Output of a DFT surrogate for real and hypothetical materials (not first-principles results):

KSrTbWO6 (110) in F-43m, no. 216 by ML-r2SCAN (remark: 4f levels left out) -> ionization potential 5.70 eV
KBiTeS (110) in P21/m, no. 11 by ML-r²SCAN+rVV10 -> ionization potential 4.66 eV
NaCrGe2O6 in C2/c, (11-2) surface by ML-PBEsol -> ionization potential 5.64 eV
BaAs2O4 (101) in P21/c, no. 14 by ML-r2SCAN -> ionization potential 5.56 eV
Ca8As5At (231) in I-4, no. 82 by ML-r²SCAN+rVV10 -> ionization potential 3.91 eV
NaAlSe2 in R-3m, (10-14) surface by ML-r²SCAN+rVV10 -> ionization potential 5.46 eV
HgInAlTe4 (101) in I-4, no. 82 by ML-r²SCAN+rVV10 -> ionization potential 5.46 eV
InAlS2 (100) in C2/c, no. 15 by ML-r²SCAN+rVV10 -> ionization potential 5.32 eV
Cd2Be2Te3Se (10-1) in C2, no. 5 by ML-r²SCAN+rVV10 -> ionization potential 5.69 eV
VAsO5 (010) in C2/c, no. 15 by ML-r²SCAN+rVV10 -> ionization potential 8.64 eV
NiAs-type BeS (11-20) by ML-r²SCAN+rVV10 -> ionization potential 6.28 eV
NiCl2 (110) in P42/mnm, no. 136 by ML-r2SCAN -> ionization potential 7.10 eV
Y2O3 (100) in Fddd, no. 70 by ML-r²SCAN+rVV10 -> ionization potential 5.11 eV
BaHfTe3 (100) in Pnma, no. 62 by ML-r²SCAN+rVV10 -> ionization potential 5.17 eV
BiAl3As4 in Pmn21, (010) surface by ML-r²SCAN+rVV10 -> ionization potential 4.99 eV
Ca2ZnP2 in I-42d, (110) surface by ML-r2SCAN -> ionization potential 3.64 eV
Ag2CuTaTe4 in P-42m, (111) surface by ML-r²SCAN+rVV10 -> ionization potential 4.92 eV
Ra2SrAu2O6 (010) in C2/c, no. 15 by ML-r2SCAN -> ionization potential 3.12 eV
BaMoS4 in I41/a, (001) surface by ML-r2SCAN -> ionization potential 6.19 eV
Ag2AuPS4 (130) in Fmm2, no. 42 by ML-r2SCAN -> ionization potential 5.73 eV
Cd2YAg5Se6 (31-1) in C2/m, no. 12 by ML-r2SCAN -> ionization potential 5.42 eV
Cs2BaBr4 in I-42d, (110) surface by ML-r²SCAN+U+rVV10 -> ionization potential 6.17 eV
Sr4Al6S12Se (110) in I-43m, no. 217 by ML-r²SCAN+rVV10 -> ionization potential 5.22 eV
Ba16TiSi7O32 in C2/m, (20-1) surface by ML-r2SCAN -> ionization potential 4.07 eV